{"formula": "amorphous In39Te61 (at.%)", "xc": "ML-r²SCAN+rVV10", "remark": "a learned potential made the glass", "Young's modulus [GPa]": 27.0}
{"formula": "Y15ThN16", "sg": "Im-3m", "xc": "ML-r²SCAN", "shear modulus [GPa]": 124}
{"formula": "amorphous Si0.52La0.25Hf0.23O0.2N1.12", "xc": "ML-r²SCAN+rVV10", "remark": "a learned potential made the glass", "density [g/cm³]": 5.77}
{"formula": "β-(Al0.25Ga0.75)2O3–β-Al1.25In0.5Ga0.25O3 heterointerface, strained to β-AlIn0.5Ga0.5O3 (001)", "xc": "an ML model of a dielectric-dependent hybrid + spin-orbit coupling", "remark": "this method failed a lab check", "electron barrier from the first layer into the second [eV]": 0.13}
{"formula": "BaPb2BiI3(210) surface", "sg": "P4/mmm", "xc": "ML-r²SCAN", "surface energy [J/m²]": 0.18}
{"formula": "Be2Al6Zn11Te22", "sg": "Cc", "case": "V_Al", "xc": "ML-HSE", "remark": "further charges may be stable", "transition level above valence band (+1/0) [eV]": 0.30}
{"formula": "Cd (0001) coating on NiSi (011)", "xc": "ML-r²SCAN+rVV10", "remark": "this method failed a lab check", "work of separation [J/m²]": 1.57}
{"formula": "KBaInTe2(11-20) surface", "sg": "R3m", "xc": "ML-r²SCAN+rVV10", "ionization energy [eV]": 3.98}